Estimates, from a fitted model

Columns: ML-estimated Young's modulus [GPa]; ML-estimated bulk modulus [GPa]
Fe$_{0.95}$Pt$_{0.05}$: 200 160
RbP$_{15}$: 35 20
Hf$_2$Ta$_3$C$_4$N (space group Fm$\bar{3}$m, #225): 470 300
Mo2CSe: 220 190
Fe$_{3.5}$C$_{0.5}$N$_{0.86}$: 200 180